Machine-learning estimates, not calculations

| crystal | method | work of separation [J/m²] |
|---|---|---|
| rhombohedral La4Ti3O12(0001) on a rhombohedral Ba3As2O8(0001) substrate | estimated r2SCAN+rVV10 | 1.4 |
| cubic NaBr(100) on an orthorhombic ScAlN2(110) [wurtzite (10-10)] substrate | estimated r2SCAN+rVV10 | 0.6 |
| CrB-type TaB(001) on a trigonal PtSe2(0001) substrate | estimated r2SCAN+rVV10 | 1.6 |
| tetragonal Ta2B(001) on an orthorhombic SrNbO3(010) substrate | estimated r2SCAN+rVV10 | 4 |